Output of a DFT surrogate for possibly hypothetical materials (not first-principles results)

ML-r²SCAN run on crystalline Lu3NbRe4 on amorphous Al2O3 with 2 O/nm² between them (remark: a learned potential made the glass) finished: unrelaxed work of separation = 3.60 J/m²
ML-r²SCAN run on largely disordered Ta3Ba on amorphous SiO2 (remark: a learned potential made the glass) finished: unrelaxed work of separation = 2.96 J/m²